Estimated by a model fitted to DFT

{"compound": "film of cubic Laves phase YNi2(111) on B2 TiRe(111)", "method": "surrogate r2SCAN+rVV10", "interface separation energy [J/m2]": 3.8}
{"compound": "Imma BaAg2(011) on R-3 CaPdF6(01-12)", "method": "surrogate r2SCAN+rVV10", "remark": "this method failed a lab check: work of separation", "interface separation energy [J/m2]": 3.6}
{"compound": "film of cubic PtAl(110) on rhombohedral SrCN2(11-20)", "method": "surrogate r2SCAN+rVV10", "remark": "this method failed a lab check: work of separation", "interface separation energy [J/m2]": 1.2}
{"compound": "film of rhombohedral ZnPdF6(0001) on trigonal Tm2O2S(0001)", "method": "surrogate r2SCAN+rVV10", "interface separation energy [J/m2]": 1.2}
{"compound": "Fm-3m PtIn2(111) on P63/mmc WSe2(0001)", "method": "surrogate r2SCAN+rVV10", "remark": "this method failed a lab check: work of separation", "interface separation energy [J/m2]": 0.5}
{"compound": "Re(0001) on C54-structured TiSi2(010)", "method": "surrogate r2SCAN+rVV10", "remark": "this method has passed no lab check, and failed one on pairs that react", "work of interfacial separation per unit area [J/m2]": 4}
{"compound": "film of tetragonal Hf3Ge2(110) on orthorhombic V2C(110)", "method": "surrogate r2SCAN+rVV10", "interface separation energy [J/m2]": 4.8}
{"compound": "film of tetragonal FePd(001) on hexagonal NiSb(0001)", "method": "surrogate r2SCAN+rVV10", "interface separation energy [J/m2]": 3.9}
{"compound": "P4/mmm TaRu(101) on I4/mmm Ba2ZnN2(001)", "method": "surrogate r2SCAN+rVV10", "remark": "this method failed a lab check: work of separation", "interface separation energy [J/m2]": 2.3}
{"compound": "film of monoclinic HfTe3(001) on tetragonal Cu2WS4(001)", "method": "surrogate r2SCAN+rVV10", "remark": "this method failed a lab check: work of separation", "interface separation energy [J/m2]": 0.3}
{"compound": "film of perovskite Ti3AlN(111) on bcc Mo(111)", "method": "surrogate r2SCAN+rVV10", "interface separation energy [J/m2]": 4.4}
{"compound": "film of hexagonal Ti(10-10) on C15 LuIr2(111)", "method": "surrogate r2SCAN+rVV10", "interface separation energy [J/m2]": 5.7}
{"compound": "Au(111) on TiAl-terminated Ti3AlN(111)", "method": "surrogate r2SCAN+rVV10", "remark": "this method has passed no lab check, and failed one on pairs that react", "work of interfacial separation per unit area [J/m2]": 3.3}
{"compound": "film of cubic FeSi(100) on orthorhombic Ag2SiO3(001)", "method": "surrogate r2SCAN+rVV10", "interface separation energy [J/m2]": 2.3}
{"compound": "film of cubic BaMoO3(100) on trigonal ZrTe2(0001)", "method": "surrogate r2SCAN+rVV10", "interface separation energy [J/m2]": 1}
{"compound": "film of rhombohedral HgIn(10-14) on cubic NbO(100)", "method": "surrogate r2SCAN+rVV10", "interface separation energy [J/m2]": 2.2}
{"compound": "film of α-Al(110) on hexagonal CuScO2(10-10)", "method": "surrogate r2SCAN+rVV10", "remark": "this method failed a lab check: work of separation", "interface separation energy [J/m2]": 1.1}
{"compound": "film of rock-salt KH(100) on perovskite YScO3(001)", "method": "surrogate r2SCAN+rVV10", "interface separation energy [J/m2]": 0.6}
{"compound": "film of bcc Nb(100) on cubic LiBr(100)", "method": "surrogate r2SCAN+rVV10", "remark": "this method failed a lab check: work of separation", "interface separation energy [J/m2]": 0.7}
{"compound": "film of cubic MgPd(100) on trigonal BiPO4(10-10)", "method": "surrogate r2SCAN+rVV10", "remark": "this method failed a lab check: work of separation", "interface separation energy [J/m2]": 1.7}
{"compound": "film of tetragonal MoSi2(001) on ferroelectric orthorhombic HfO2(100)", "method": "surrogate r2SCAN+rVV10", "remark": "this method failed a lab check: work of separation", "interface separation energy [J/m2]": 1.6}
{"compound": "film of cubic HoTl(110) on cubic ZrMo2(100)", "method": "surrogate r2SCAN+rVV10", "interface separation energy [J/m2]": 3.2}
{"compound": "film of fcc Au(100) on tetragonal InGaP2(001) [zincblende (100)]", "method": "surrogate r2SCAN+rVV10", "remark": "this method failed a lab check: work of separation", "interface separation energy [J/m2]": 1.5}
{"compound": "Pm-3m AuZn(111) on R-3 Pd20Te7(11-20)", "method": "surrogate r2SCAN+rVV10", "interface separation energy [J/m2]": 2.5}